Surrogate-model predictions

ML-HSE06 gives the Br_O-Ge_Zr pair in Hf0.5Zr0.5O2 in hafnia's polar orthorhombic form, with Hf and Zr in alternate (001) planes (remark: shallow levels aren't counted) a charge transition level (+4/+3) below the conduction band minimum of 5.32 eV.
estimated HSE06 predicts that Fe interstitial carrying total charge +1 in 3C-SiC has a long-range migration barrier of 2.55 eV.
ML-estimated HSE06 gives Li substituting for Hf paired with a N atom occupying an O site in HfO2 (Pca21) a complex binding energy with E_F at mid-gap of -0.81 eV.
ML-predicted HSE06 predicts that a complex of interstitial O and interstitial Cu at nearest-neighbour separation in α-Al2O3 has a binding energy with pair and constituents neutral of 4.56 eV.